Estimates, from a fitted model

Columns: ML-estimated shear modulus μ [GPa]; ML-estimated fusion temperature [kelvin]; ML-estimated Debye temperature [K]; ML-estimated thermal conductivity [W/m·K]; ML-estimated formation enthalpy per atom [eV/atom]
Al0.47Fe1.53O3 90 1769 641 8.7 -2.09
Mg0.97Eu0.03Cl2 13 1009 280 3.57 -2.24
tetragonal CsEuFe4Sb4 (P4/mmm) 25 1324 207 1.72 -0.34
Be2Sr6Ge3O14 53 1870 442 2.03 -2.88
Tl2(FeSi)3 47 1091 296 7.2 -0.01
Ti3Sn0.8Ge0.2C2 120 2373 634 33.1 -0.86
monoclinic Ge5Ir6 (C2/c) 76 1569 247 7.0 -0.30
Zr0.6Gd0.4 30 1586 222 9.1 -0.11